Neural-network predictions for real and hypothetical materials (not calculations).

non-crystalline P58H42 (at.%, 1.725 g/cc) by ML-r2SCAN+rVV10 (remark: a learned potential made the glass; the potential biases the coordination) -> average coordination number 3.5
amorphous In4Al3S93 by ML-r2SCAN+rVV10 (remark: a learned potential made the glass) -> average coordination number 2.3
non-crystalline W37Ge25Se38 (at.%) by ML-r2SCAN+rVV10 (remark: a learned potential made the glass) -> average coordination number 6.6
a-Fe88Si4B8 (at.%) by ML-r²SCAN (remark: a learned potential made the glass) -> average coordination number 12.4
non-crystalline Sc79H21 (at.%, 2.062 g/cc) by ML-r2SCAN+rVV10 (remark: a learned potential made the glass; the potential biases the coordination) -> average coordination number 8.5
a-Fe29Co29Zr22B20 (at.%) by ML-r²SCAN (remark: a learned potential made the glass) -> average coordination number 11.8
non-crystalline Mg28S72 (at.%) by ML-r2SCAN+rVV10 (remark: a learned potential made the glass) -> average coordination number 3.9
non-crystalline Sb27Te61S12 (at.%) by ML-r2SCAN+rVV10 (remark: a learned potential made the glass) -> average coordination number 2.5